Values estimated by a neural network for known or invented materials (not first-principles results).

B2Ba2NiO6 (space group R-3m, #166); ML-r²SCAN; mh* (∥ c): 8.9 m₀
intermetallic Zr3Ru (space group Cmcm, #63); ML-r²SCAN; bare conduction-electron plasma energy Ep: 3.23 eV